Within ML-DFT-r2SCAN, Ba solute in Ta at 800 K is found to have a free energy of segregation to grain boundaries of -1.67 eV.

Within ML-DFT-r2SCAN, I solute in Al at 800 K is found to have a free energy of segregation to grain boundaries of -1.76 eV.

Within ML-DFT-r2SCAN, C solute in Co at 450 K is found to have a free energy of segregation to grain boundaries of -0.69 eV.

Re in Cu at 500 K was studied in ML-DFT-r2SCAN, where its free energy of segregation to grain boundaries equals -0.26 eV.